Estimates, from a fitted model

For each compound: ML-estimated highest phonon frequency [cm⁻¹]; ML-estimated Young's modulus [gigapascals]; ML-estimated shear modulus [GPa]; ML-estimated volume per atom [Å³]
PrCoIn is 209 86 31.8 21.9
CuLi0.06Ag0.94O2 is 626 52 19.7 11.83
HfFe1.98Mn0.02 is 347 211 84 14.41
La5Fe4 [P41212] is 217 39.3 14.1 25.2
K$_{3.92}$Na$_{0.08}$HgP$_2$ is 357 21.6 8.4 35.8
V$_2$Te$_2$S$_9$ is 483 34.4 13.7 22.4
Sr$_3$MgAs$_2$O$_9$ is 877 131 53 13.36
TmNb$_2$Co$_2$BiO$_{10}$ is 816 156 61 12.12